Learned estimates of DFT results for real and hypothetical materials:

ML-r2SCAN gives monoclinic KAl5Se8 [C2/m, no. 12] an effective mass (holes) of 0.86 m₀. ML-HSE06 gives monoclinic Ti2InSnPd12 [P21/c, no. 14] an estimated energy band gap of 0.00 eV. ML-r2SCAN gives an amorphous SiO2/HfO2 stack with an oxide layer whose cations are 75% titanium and 25% lithium (remark: a learned potential made the glass; this method failed a lab check; the HfO2 is largely crystalline) a Vt shift of -0.415 V. ML-r2SCAN+rVV10 predicts that δ-MoN-type MoN(10−10) covered by Ta(110) (remark: this method failed a lab check) has an ideal work of separation (W_sep) of 4.42 J/m2. an ML model of the study of adsorption in HSE06 (starting from r2SCAN+rVV10's structures) predicts that trigonal YFe2Si3(0001) surface [P-3m1, no. 164] has an E_ads(O) from HSE06 of -1.35 eV. an ML model of a dielectric-dependent hybrid with spin–orbit coupling predicts that BaTiO3/Ba0.5Pb0.5TiO3 on Sr0.5Pb0.5Hf0.75Ti0.25O3(001) (remark: this method failed a lab check) has a conduction band discontinuity ΔEc (positive if higher in Ba0.5Pb0.5TiO3) of -0.05 eV. ML-HSE06 with spin–orbit coupling predicts that the Hg0.125Zn0.875S0.25Te0.75/Zn0.3125Cd0.375Mg0.3125S0.6875Se0.3125 interface, coherently strained to (110)-oriented GaSb (remark: this method failed a lab check) has a conduction band discontinuity ΔEc (positive if higher in Zn0.3125Cd0.375Mg0.3125S0.6875Se0.3125) of -0.29 eV. ML-r2SCAN and HSE06 predicts that orthorhombic Rb3CoO2 [Pnma, no. 62] has a static εr of 8.8. ML-r2SCAN+rVV10 with HSE06 band edges predicts that P42/mnm SnO2(110) on P21/c Ag2SiTe3(001) has a valence band discontinuity ΔEv (positive if higher in SnO2) of -2.98 eV. ML-r2SCAN gives monoclinic NaLuAs2O7 [P21/c, no. 14] a formation enthalpy of -2.12 eV per atom. ML-r2SCAN with HSE06's shift predicts that amorphous Si68La16Al16 oxide (remark: a learned potential made the glass; this method failed a lab check) has an estimated Tauc bandgap Eg of 6.64 eV. ML-r2SCAN predicts that orthorhombic La4Co3Cu [Pmm2, no. 25] has a formation enthalpy of 0.02 eV per atom. ML-r2SCAN+rVV10 predicts that tetragonal CsRbGeBr4 [I4mm, no. 107] has an effective mass of electrons of 0.253 m₀. ML-HSE06 gives RhSeF [P3m1] an estimated energy band gap of 2.09 eV. ML-r2SCAN predicts that SrLa2MgO5 [C2/c] has an isotope-pure κph at room temperature, averaged over directions (BTE, r2SCAN) of 2.00 W/mK. ML-r2SCAN+rVV10 with HSE06 band edges gives the Co(0001)/monolayer Bi2Te3 junction (remark: this method failed a lab check) a Schottky barrier height for electrons of -0.82 eV.